ML-r²SCAN predicts that TcCo2AlP2 (P-3m1) has a predicted band gap of 0.00 eV. ML-r2SCAN+rVV10 with HSE06 band edges predicts that Sn vacancy in Y2SnSe4 (Cmc21) (remark: further charges may be stable) has a trap level E<sub>t</sub> − E<sub>v</sub> (0/−) of 0.08 eV. ML-PBE0 gives RbTaNb2O8 (Cmmm) a total (electronic + ionic) dielectric constant of 68. ML-r²SCAN gives a (012)-oriented surface of Ca<sub>2</sub>SrO<sub>3</sub> (Fddd) a surface energy σ of 0.81 J/m2. ML-r2SCAN+rVV10 gives a (111)-oriented surface of CsTaBr<sub>6</sub> (F-43m) (from the bulk band edges) an ionization energy of 6.82 eV. ML-r2SCAN+rVV10 predicts that SrGeTeO<sub>6</sub>(11-20) on ZnSiAs<sub>2</sub>(100) (remark: this method failed a lab check) has a work of separation per unit area of 1.49 J/m2. ML-r²SCAN predicts that K<sub>2</sub>Al<sub>5</sub>C<sub>2</sub>N<sub>3</sub> (C2) has a predicted band gap of 2.05 eV. ML-r²SCAN gives Ti2Mn5Se2O18 (P-1) a bulk modulus K of 104 GPa. ML-r2SCAN with HSE06 band edges predicts that aluminum on the germanium site (AlGe) in Cu<sub>2</sub>CdGeSe<sub>2</sub>S<sub>2</sub> (Fmm2) (under the most favorable growth conditions for the defect) (remark: further charges may be stable) has a formation energy with the Fermi level at midgap of 0.55 eV. ML-r²SCAN gives Mg<sub>5</sub>Zn<sub>2</sub>Cu<sub>4</sub>Ni<sub>5</sub>Pd<sub>4</sub> (Amm2) a formation energy per atom of -0.26 eV/atom. ML-r²SCAN gives Sr<sub>11</sub>CaLu<sub>24</sub>O<sub>48</sub> (Imm2) an effective mass of electrons of 0.51 m0. ML-r²SCAN gives ScIr<sub>2</sub> on InGaAs<sub>2</sub>(001) an interface energy per unit area of 0.42 J/m2. ML-r²SCAN predicts that KSrYAl<sub>6</sub>O<sub>12</sub> (R3) has an effective hole mass of 6.7 m0. ML-r²SCAN predicts that Ti<sub>4</sub>FeGa<sub>3</sub> (Pmm2) has a formation energy per atom of -0.39 eV/atom. ML-HSE06 with spin–orbit coupling gives the junction between Ga<sub>0.4375</sub>In<sub>0.5625</sub>P and Ge, pseudomorphic on In<sub>0.375</sub>Ga<sub>0.625</sub>P(001) (remark: this method failed a lab check) a VBM of the first layer relative to the second layer of -0.98 eV. ML-r²SCAN predicts that LaIn<sub>3</sub>O<sub>6</sub> (P2<sub>1</sub>/m) (absolute temperature 300 K) has a κ<sub>L</sub> (isotopically pure) of 5.4 W/(m K).